1. amorphous Hf71Ge26Sn3 oxide: ML-r2SCAN with HSE06's shift (remark: a learned potential made the glass; this method failed a lab check) estimated Tauc gap 5.1 eV
2. amorphous Li40Fe35B25 oxide: ML-r2SCAN with HSE06's shift (remark: a learned potential made the glass; this method failed a lab check) estimated Tauc gap 4.3 eV
3. amorphous Nb33Pb28Ti27Y12 oxide: ML-r2SCAN with HSE06's shift (remark: a learned potential made the glass; this method failed a lab check) estimated Tauc gap 3.8 eV
4. non-crystalline As42Ge39Se19: ML-r2SCAN with HSE06's shift (remark: a learned potential made the glass; this method failed a lab check) estimated Tauc gap 0.6 eV